{"formula": "Rb3Lu2Cl9", "sg": "R-3c, no. 167", "xc": "ML-r²SCAN+rVV10", "vibrational free energy F_vib at T = 100 K [meV atom⁻¹]": 15}
{"formula": "DyBi2O4At", "sg": "P4/mmm", "xc": "ML-r2SCAN meta-GGA", "vibrational free energy F_vib at T = 100 K [meV atom⁻¹]": 39}
{"formula": "Mn6Tl4TeSe7", "sg": "R-3, no. 148", "xc": "ML-r²SCAN+rVV10", "vibrational free energy F_vib at T = 100 K [meV atom⁻¹]": 10}
{"formula": "Pd5Cu5Si2", "sg": "F-43m, no. 216", "xc": "ML-r2SCAN meta-GGA", "vibrational free energy F_vib at T = 100 K [meV atom⁻¹]": 27}
{"formula": "Bi6IrO12", "sg": "P-1, no. 2", "xc": "ML-r2SCAN meta-GGA", "vibrational free energy F_vib at T = 100 K [meV atom⁻¹]": 46}
{"formula": "TeAs3O", "sg": "P1, no. 1", "xc": "ML-r²SCAN+rVV10", "vibrational free energy F_vib at T = 100 K [meV atom⁻¹]": 30}
{"formula": "ordered Mg0.75Cd0.25O", "sg": "Pm-3m, no. 221", "xc": "ML-r2SCAN meta-GGA", "vibrational free energy F_vib at T = 100 K [meV atom⁻¹]": 60}
{"formula": "CrHCl", "sg": "P4/nmm, no. 129", "xc": "ML-r2SCAN meta-GGA", "vibrational free energy F_vib at T = 100 K [meV atom⁻¹]": 89}
{"formula": "Cs2Rb3SiBiCl12", "sg": "P-1, no. 2", "xc": "ML-r²SCAN+rVV10", "vibrational free energy F_vib at T = 100 K [meV atom⁻¹]": 17}
{"formula": "Gd3CoO", "sg": "Pm-3m, no. 221", "xc": "ML-r2SCAN meta-GGA", "vibrational free energy F_vib at T = 100 K [meV atom⁻¹]": 21}
{"formula": "K4PbCl6", "sg": "R-3c, no. 167", "xc": "ML-r²SCAN+rVV10", "vibrational free energy F_vib at T = 100 K [meV atom⁻¹]": 13}
{"formula": "TlMn(TeO4)2", "sg": "P-1, no. 2", "xc": "ML-r2SCAN meta-GGA", "vibrational free energy F_vib at T = 100 K [meV atom⁻¹]": 64}
{"formula": "Ba5Zr10Zn6B8", "sg": "Cmcm, no. 63", "xc": "ML-r2SCAN meta-GGA", "vibrational free energy F_vib at T = 100 K [meV atom⁻¹]": 38}
{"formula": "Ir20Al3B6", "sg": "R3m, no. 160", "xc": "ML-r2SCAN meta-GGA", "vibrational free energy F_vib at T = 100 K [meV atom⁻¹]": 38}
{"formula": "Zr4CrPt5", "sg": "I4/mmm, no. 139", "xc": "ML-r2SCAN meta-GGA", "vibrational free energy F_vib at T = 100 K [meV atom⁻¹]": 18}
{"formula": "Nb2AlC", "sg": "P-1, no. 2", "xc": "ML-r2SCAN meta-GGA", "vibrational free energy F_vib at T = 100 K [meV atom⁻¹]": 58}
{"formula": "Cs3VO3Se", "sg": "P21/m", "xc": "ML-r²SCAN+rVV10", "vibrational free energy F_vib at T = 100 K [meV atom⁻¹]": 34}
{"formula": "Li2Bi2Mo2WO13", "sg": "P4/nmm, no. 129", "xc": "ML-r2SCAN meta-GGA", "vibrational free energy F_vib at T = 100 K [meV atom⁻¹]": 64}
{"formula": "KVOF3", "sg": "Pbam, no. 55", "xc": "ML-r²SCAN+U", "vibrational free energy F_vib at T = 100 K [meV atom⁻¹]": 52}
{"formula": "Li3ScO4", "sg": "P212121", "xc": "ML-r²SCAN+U", "vibrational free energy F_vib at T = 100 K [meV atom⁻¹]": 72}
{"formula": "AuInS2", "sg": "R-3m, no. 166", "xc": "ML-r2SCAN meta-GGA", "vibrational free energy F_vib at T = 100 K [meV atom⁻¹]": 27}
{"formula": "RbZn5Cd2Hg5Cl23", "sg": "P-4, no. 81", "xc": "ML-r²SCAN+rVV10", "vibrational free energy F_vib at T = 100 K [meV atom⁻¹]": 18}
{"formula": "CaIn2O4 (calcium indate)", "sg": "Fd-3m, no. 227", "xc": "ML-r²SCAN+U", "vibrational free energy F_vib at T = 100 K [meV atom⁻¹]": 57}
{"formula": "EuS", "sg": "Fm-3m", "xc": "ML-r²SCAN+rVV10", "vibrational free energy F_vib at T = 100 K [meV atom⁻¹]": 24}
{"formula": "K3Er3Ge2Se3S6", "sg": "P2_1, no. 4", "xc": "ML-r²SCAN+rVV10", "vibrational free energy F_vib at T = 100 K [meV atom⁻¹]": 25}
{"formula": "Na3Ca2PtO6", "sg": "C2/m, no. 12", "xc": "ML-r2SCAN meta-GGA", "vibrational free energy F_vib at T = 100 K [meV atom⁻¹]": 55}
{"formula": "CaF2C6", "sg": "Fmm2, no. 42", "xc": "ML-r2SCAN meta-GGA", "vibrational free energy F_vib at T = 100 K [meV atom⁻¹]": 123}
{"formula": "Mg2In3FeCuS8", "sg": "P1", "xc": "ML-r2SCAN meta-GGA", "vibrational free energy F_vib at T = 100 K [meV atom⁻¹]": 34}
{"formula": "ScZr4N5", "sg": "I4/m", "xc": "ML-r2SCAN meta-GGA", "vibrational free energy F_vib at T = 100 K [meV atom⁻¹]": 63}
{"formula": "AsS2", "sg": "C2", "xc": "ML-r²SCAN+rVV10", "vibrational free energy F_vib at T = 100 K [meV atom⁻¹]": 35}
{"formula": "MgBeZn2CdTe5", "sg": "P1, no. 1", "xc": "ML-r²SCAN+rVV10", "vibrational free energy F_vib at T = 100 K [meV atom⁻¹]": 22}
{"formula": "Cu2YGaSe4", "sg": "I-4, no. 82", "xc": "ML-r2SCAN meta-GGA", "vibrational free energy F_vib at T = 100 K [meV atom⁻¹]": 19}